Machine-learned estimates follow: all values approximate what the named method would give, and none is a calculation or measurement. Some random noise has been added.

If you need the interfacial work of separation (both surfaces relaxed, impurity retained by the one that binds it more strongly) for the Ag(111)/rock salt-type ZrN(001) interface after the addition of 5.7e14 atoms/cm² of N (remark: this method has passed no lab check, and failed one on pairs that react), surrogate r2SCAN+rVV10 gives 1.5 J/m2.
In the case of the CuPd(110)-on-rock salt-type VN(001) interface carrying F at an areal density of 8.0 nm^-2 (remark: this method has passed no lab check, and failed one on pairs that react), the relaxed separation work (lower of the values for leaving the impurity on the film or on the substrate) from surrogate r2SCAN+rVV10 is 1.0 J/m2.
Within the surrogate HSE06 approximation, the association energy (energy released on pairing, with all species neutral) for a complex of a vacancy left by a missing Si atom and Re at a site normally held by Ge at nearest-neighbour separation in SiGe (F-43m) takes the value 2.3 eV.
When the S_O substitutional defect adjacent to one Ag atom in place of a host Zr atom in monoclinic ZrO2 is treated with surrogate HSE06, the defect-pair binding energy (all species neutral, positive for attraction) is 2.06 eV.
The surrogate r2SCAN data give the bulk-to-interface transfer energy (dopant energy at the best interface site minus that in the semiconductor) for a substitutional S atom at the interface of Si(110) with an overlayer of Ca5Ge3 (remark: an idealized interface) as -2.8 eV.
What does surrogate r2SCAN give for the segregation energy of an interstitial O atom at the buried interface of Os-covered Si(111) (remark: an idealized interface)? -0.8 eV.
The surrogate r2SCAN prediction for the segregation energy (final minus initial energy as the dopant leaves the semiconductor interior for the best interface site) of an interface between Gd5Si3 and Si(111) containing an extra O atom between lattice sites (remark: an idealized interface) is -2.1 eV.
The predicted relaxed work of adhesion for the Pt(111)/lithium niobate-type LiNbO3(11-20) stack with 6.1 atoms of H per square nanometre between the layers (remark: this method failed a lab check: a work of adhesion's change between two substrates), using surrogate r2SCAN+rVV10, is 0.92 J/m2.
The surrogate HSE06 pair binding energy (energy of the isolated neutral defects minus that of the neutral pair) for the nearest-neighbour configuration of Zn on a host lattice site and Fe occupying one Ge site in Ge (Fd-3m) is -0.1 eV.
Within the surrogate r2SCAN approximation, the solute segregation energy (energy with the dopant at its preferred interface site less that with it in the semiconductor) for TiCu on Si(001) with interstitial N at the interface (remark: an idealized interface) takes the value -2.20 eV.
For a system consisting of interstitial vanadium and an interstitial vanadium atom side by side in Si (Fd-3m), the surrogate HSE06 neutral binding energy (referenced to the two isolated neutral defects, positive if pairing is favoured) is 1.30 eV.
If you need the relaxed work of adhesion for Sb(0001) in contact with B-ended aluminium diboride-type ZrB2(0001) across an interface containing an amount of Mg equivalent to 1 ML (remark: not checked against measurements), surrogate r2SCAN gives 0.91 J/m2.
